Machine-learning estimates, not calculations

Hf at an O site paired with Se on the O site in monoclinic HfO2 (P21/c) was studied in estimated HSE06 (remark: shallow levels aren't counted), where its transition level above valence band (0/-1) equals 4.96 eV.
W on Ga's site next to interstitial K in wurtzite GaN (P63mc) was studied in estimated HSE06 (remark: shallow levels aren't counted), where its transition level for +1/0 relative to the VBM equals 3.01 eV.